Surrogate-model predictions

## Pd3Te2 (010) [Cmcm] on a SrBi2Ta2O9 (100) [Cmc21] substrate
estimated r²SCAN+rVV10 results
remark: this method failed a lab check: work of separation
interface separation energy: 0.91 J m-2